Estimates, from a fitted model

# ML-estimated thermal conductivity λ [W/(cm K)]; ML-estimated energy of formation [eV/atom]; ML-estimated Knoop hardness [GPa]; ML-estimated highest phonon frequency [cm⁻¹]
F-43m Ga0.96Al0.04Sb 0.15 -0.22 4.33 290
NaClF4 0.011 -1.5 0.63 670
Rb2SrTe2O8 0.015 -1.9 3.92 770
Nb2PdS6 0.13 -0.9 2.94 440
Cu3NbS1.8Te2.2 0.024 -0.51 3.58 390
I-42d Cu0.88Li0.02Ag0.08InTe2 0.024 -0.33 1.79 230
Dy(GaS2)3 0.012 -1.3 3.93 400
SrEr2Si3O10 0.021 -3.5 8.0 1100
Al2PbS4 0.013 -1.1 1.93 520
AlSb0.976Bi0.024 0.27 -0.25 3.91 330
ScCuSb 0.15 -0.69 4.09 230
Yb3Al5Se12 0.014 -1.5 2.97 380
Cr2TiS4 0.020 -1.1 4.80 390
Er2HfCu 0.16 -0.14 1.84 150
KCd7Si3O12F3 0.021 -2.2 4.94 960
Gd0.92Tb1.08Si2O7 0.025 -3.6 8.3 1000
magnesium germanium arsenide 0.08 -0.34 5.5 310
V3Cd3Si2S9 0.014 -0.9 3.66 550
SmMn4Sb12 0.026 -0.25 2.96 210
KBi(TeO4)2 0.019 -1.3 4.95 790
BeGeP2 0.56 -0.36 12.0 600
Pr2MgSi2 0.08 -0.73 5.2 330
AgAu0.6Sc0.4O2 0.028 -1.1 4.09 630
Zn1.92Ti0.936Ir0.104O4 0.026 -2.4 8.0 740
Gd5B2Se 0.027 -0.66 3.52 380
Ca2Ge0.2Si0.8 0.013 -0.58 2.47 270
TbYS3 0.015 -2.4 3.31 340
YbCd2Ga2 0.33 -0.37 2.71 190
Ba0.67Mg0.33SnO3 0.037 -2.5 9.1 740
LiYS2 0.033 -2.1 2.60 330
tetragonal LiY0.96Er0.04F4 (#88) 0.053 -4.1 2.64 470
K0.9Na0.1LaTe2 0.015 -1.6 1.17 150